These calculated values have been blurred a little, so none is exact

Formula & Space group & Case & Method & Remark & Result \\
\hline
2H-tungsten disulfide & - & oxygen–chlorine defect pair (O$_{\mathrm{S}}$–Cl$_{\mathrm{S}}$) & approximate HSE06 & - & pairing energy ((Cl$_{\mathrm{S}}$–O$_{\mathrm{S}}$)$^{+}$ from Cl$_{\mathrm{S}}^{+}$ + O$_{\mathrm{S}}^{0}$, energy released on pairing) 0.29 eV \\
β-silicon nitride & P6$_{3}$/m, #176 & hydrogen–oxygen defect pair (H$_{\mathrm{i}}$–O$_{\mathrm{N}}$) & approximate HSE06 & the host may rearrange around O_N–H_i(0); the host may rearrange around O_N(0) & pairing energy (neutral defects, energy released on pairing) 4.13 eV \\
zinc oxide & - & silicon–fluorine defect pair (Si$_{\mathrm{Zn}}$–F$_{\mathrm{O}}$) & approximate HSE06 & - & pairing energy (Fermi level at the conduction band minimum, energy released on pairing) -1.35 eV \\
2H-tungsten diselenide & - & hydrogen–niobium defect pair (H$_{\mathrm{i}}$–Nb$_{\mathrm{W}}$) & approximate HSE06 & - & pairing energy (neutral defects, energy released on pairing) 1.86 eV \\
ZrO2 & P21/c & C migration by the interstitial mechanism, monoclinic, charge -2 & approximate HSE06 & - & migration barrier in the (1 0 0) plane 2.19 eV \\
hexagonal lanthanum oxide & - & migration of the manganese interstitial, doubly positive, unpaired electrons: 5 & approximate r2SCAN & The lowest form's or the saddle's largest moves, in the smaller cell and then in HSE06, add up to over 0.8 Å, so HSE06's value is less sure & migration barrier in the (0 0 1) plane 0.37 eV \\
low quartz (silica) & - & potassium–carbon defect pair (K$_{\mathrm{i}}$–C$_{\mathrm{O}}$) & approximate HSE06 & - & pairing energy ((C$_{\mathrm{O}}$–K$_{\mathrm{i}}$)$^{+}$ from C$_{\mathrm{O}}^{0}$ + K$_{\mathrm{i}}^{+}$, energy released on pairing) -0.17 eV \\
zinc-blende InP & F-43m & C on P's site next to a vacancy of In & approximate HSE06 & C_P–v_In can rearrange into a lower defect; v_In can rearrange into a lower defect & pairing energy ((C$_{\mathrm{P}}$–V$_{\mathrm{In}}$)$^{3-}$ from C$_{\mathrm{P}}^{-}$ + V$_{\mathrm{In}}^{2-}$, energy released on pairing) -0.11 eV \\
β-gallium oxide & C2/m, #12 & vacancy–titanium defect pair (V$_{\mathrm{Ga}}$–Ti$_{\mathrm{Ga}}$) & approximate HSE06 & - & donor level (+/0) above E$_{v}$ 0.7 eV \\
ZnTe & F-43m & Si migration by the interstitial mechanism, zinc-blende, charge +2 & approximate r2SCAN & - & migration barrier for 3D diffusion 1.25 eV \\
gallium nitride & - & phosphorus–phosphorus defect pair (P$_{\mathrm{N}}$–P$_{\mathrm{N}}$) & approximate HSE06 & - & pairing energy ((P$_{\mathrm{N}}$–P$_{\mathrm{N}}$)$^{2+}$ from P$_{\mathrm{N}}^{+}$ + P$_{\mathrm{N}}^{+}$, energy released on pairing) 1.07 eV \\
bixbyite yttrium oxide & - & migration of the lanthanum interstitial, triply positive & approximate r2SCAN & - & migration barrier for 3D diffusion 1.88 eV \\
HfSiO4 & I41/amd & P on Si's site next to interstitial H & approximate HSE06 & some electrons of P_Si–H_i(-4) may be the host's own; the host may rearrange around P_Si–H_i(-6); some electrons of P_Si–H_i(-6) may be the host's own; P_Si–H_i(-6) may not be converged & transition level (4-/6-) above E$_{v}$ 6.82 eV \\
diamond (carbon) & - & hydrogen–boron defect pair (H$_{\mathrm{i}}$–B$_{\mathrm{C}}$) & approximate HSE06 & - & pairing energy ((B$_{\mathrm{C}}$–H$_{\mathrm{i}}$)$^{0}$ from B$_{\mathrm{C}}^{-}$ + H$_{\mathrm{i}}^{+}$, energy released on pairing) 2.33 eV \\
monoclinic hafnium oxide & - & nitrogen–calcium defect pair (N$_{\mathrm{O}}$–Ca$_{\mathrm{Hf}}$) & approximate HSE06 & - & double donor level (2+/+) above E$_{v}$ 1.67 eV \\
HfZrO4 & Pc & Ti on Hf's site next to Y on Hf's site, an ordered alloy & approximate HSE06 & the host may rearrange around Ti_Hf–Y_Hf(+1) & pairing energy ((Ti$_{\mathrm{Hf}}$–Y$_{\mathrm{Hf}}$)$^{+}$ from Ti$_{\mathrm{Hf}}^{+}$ + Y$_{\mathrm{Hf}}^{0}$, energy released on pairing) 0.47 eV \\
rutile titanium dioxide & P4$_{2}$/mnm, #136 & vacancy–fluorine defect pair (V$_{\mathrm{Ti}}$–F$_{\mathrm{O}}$) & approximate HSE06 & sensitive to the host's soft mode; F_O–v_Ti(+2) can rearrange into a lower defect; the host may rearrange around F_O–v_Ti(+2); a lower state of F_O–v_Ti(+2) may be missing; F_O–v_Ti can rearrange into a lower defect; the host may rearrange around v_Ti(0) & pairing energy ((F$_{\mathrm{O}}$–V$_{\mathrm{Ti}}$)$^{2+}$ from F$_{\mathrm{O}}^{+}$ + V$_{\mathrm{Ti}}^{0}$ + h⁺, energy released on pairing) 0.71 eV \\
LaAlO3 & R-3c & Na migration by the interstitial mechanism, rhombohedral, charge +1 & approximate r2SCAN & - & migration barrier for 3D diffusion 0.95 eV \\
α-Al2O3 & R-3c & Ga on Al's site next to N on O's site & approximate HSE06 & Ga_Al–N_O(+4) may not be converged & transition level (4+/3+) above E$_{v}$ 0.48 eV \\
diamond cubic Si & Fd-3m & Bi on Si's site next to Se on Si's site & approximate HSE06 & - & donor level (+/0) below E$_{c}$ 0.08 eV \\
zinc selenide & - & vacancy–lithium defect pair (V$_{\mathrm{Zn}}$–Li$_{\mathrm{Zn}}$) & approximate HSE06 & Li_Zn–v_Zn can rearrange into a lower defect & pairing energy ((Li$_{\mathrm{Zn}}$–V$_{\mathrm{Zn}}$)$^{2-}$ from Li$_{\mathrm{Zn}}^{-}$ + V$_{\mathrm{Zn}}^{-}$, energy released on pairing) -0.21 eV \\
tetragonal rutile tin dioxide & - & nitrogen–fluorine defect pair (N$_{\mathrm{O}}$–F$_{\mathrm{O}}$) & approximate HSE06 & - & pairing energy (Fermi level at the conduction band minimum, energy released on pairing) 0.87 eV \\
MgO & Fm-3m & F on O's site next to Ga on Mg's site & approximate HSE06 & - & pairing energy (neutral defects, energy released on pairing) 2.53 eV \\
rhodium & - & vacancy-mediated germanium diffusion on the rhodium sublattice & approximate r2SCAN & - & migration barrier for 3D diffusion 1.08 eV \\
α-quartz germanium dioxide & P3$_{1}$21, #152 & vacancy–silicon defect pair (V$_{\mathrm{Ge}}$–Si$_{\mathrm{Ge}}$) & approximate HSE06 & the host may rearrange around Si_Ge–v_Ge(-2); Si_Ge–v_Ge can rearrange into a lower defect; v_Ge can rearrange into a lower defect & pairing energy ((Si$_{\mathrm{Ge}}$–V$_{\mathrm{Ge}}$)$^{2-}$ from Si$_{\mathrm{Ge}}^{0}$ + V$_{\mathrm{Ge}}^{2-}$, energy released on pairing) -0.14 eV \\
gallium arsenide & - & zinc–silicon defect pair (Zn$_{\mathrm{Ga}}$–Si$_{\mathrm{As}}$) & approximate HSE06 & - & pairing energy (neutral defects, energy released on pairing) 0.46 eV \\
ruthenium & - & migration of the fluorine interstitial & approximate r2SCAN & - & E$_{m}$ along [0 0 1] 0.48 eV \\
IGZO & P2/m, #10 & silicon–fluorine defect pair (Si$_{\mathrm{Ga}}$–F$_{\mathrm{O}}$), ordered alloy & approximate HSE06 & - & pairing energy ((F$_{\mathrm{O}}$–Si$_{\mathrm{Ga}}$)$^{2+}$ from F$_{\mathrm{O}}^{+}$ + Si$_{\mathrm{Ga}}^{+}$, energy released on pairing) -0.04 eV \\
Si2N2O & Cmc21 & O on N's site next to a vacancy of N & approximate HSE06 & - & double acceptor level (-/2-) above E$_{v}$ 5.45 eV \\
h-boron nitride & - & silicon–boron defect pair (Si$_{\mathrm{B}}$–B$_{\mathrm{N}}$) & approximate HSE06 & - & pairing energy ((B$_{\mathrm{N}}$–Si$_{\mathrm{B}}$)$^{0}$ from B$_{\mathrm{N}}^{-}$ + Si$_{\mathrm{B}}^{+}$, energy released on pairing) 1.62 eV \\
4H-SiC & P63mc & Cl on C's site next to vanadium (V, which isn't a vacancy) on Si's site & approximate HSE06 & - & pairing energy ((Cl$_{\mathrm{C}}$–vanadium$_{\mathrm{Si}}$)$^{-}$ from Cl$_{\mathrm{C}}^{0}$ + vanadium$_{\mathrm{Si}}^{-}$, energy released on pairing) 1.21 eV \\
bixbyite indium oxide & Ia$\bar{3}$, #206 & tin–carbon defect pair (Sn$_{\mathrm{In}}$–C$_{\mathrm{O}}$) & approximate HSE06 & - & pairing energy (neutral defects, energy released on pairing) 0.31 eV \\